Estimates from a network trained on simulations for real and hypothetical materials (not calculations)

Q: What does ML-r²SCAN give for HfNiHg4Ge2 (space group C2/m)?
A: The electron-phonon resistivity at 300 K is 44.1 μΩ cm.

Q: What does ML-RPBE give for the cubic Ni3CuBe4 (321) surface (space group Im-3m, cubic)?
A: The adsorption energy of OH calculated with the RPBE functional is -0.95 eV.

Task: estimate the ML-r²SCAN result for the (100) surface of CaAg6O8 (space group Fm-3m).
Answer: surface energy per unit area 0.66 J m-2

Task: estimate the ML-r²SCAN+rVV10 result for Ge20Si35Se45 glass (at.%) (remark: a learned potential made the glass).
Answer: Young modulus 36.2 GPa

Task: estimate the ML-r²SCAN result for (Y2O3)0.272(SiO2)0.503(Al2O3)0.088(TiO2)0.136 glass (remark: a learned potential made the glass).
Answer: formation energy per atom -3.34 eV atom⁻¹

Q: What does ML-DD-r²SCANH with spin-orbit coupling give for K2SnSe3 (space group P-1)?
A: The estimated electronic band gap is 3.49 eV.

Task: estimate the ML-r²SCAN result for VPt2Al3 (space group P-3m1).
Answer: estimated electronic band gap 0.00 eV

Q: What does ML-r²SCAN+rVV10 with HSE06 band edges give for 1L arsenene/Sn(100) (remark: this method failed a lab check)?
A: The E_c − E_F at the interface is 0.70 eV.

Q: What does ML-r²SCAN+rVV10 give for the monoclinic C3H5N13O2 (021) surface (space group C2/c, monoclinic)?
A: The surface energy per unit area is 0.21 J m-2.

Task: estimate the ML-r²SCAN result for Y3Pd on amorphous HfO2 (remark: a learned potential made the glass; this method failed a lab check).
Answer: EWF 3.28 eV

Task: estimate the ML-r²SCAN result for the tetragonal Hf10Be3N6 (001) surface (space group I4/mmm, tetragonal).
Answer: surface energy per unit area 1.75 J m-2

Q: What does ML-HSE06+SOC give for the InxGa1−xN (x = 0.3125)/In0.125Al0.4375Ga0.4375N heterojunction, strained to GaN (0001) (remark: this method failed a lab check)?
A: The E_c(second layer) - E_c(first layer) is 0.95 eV.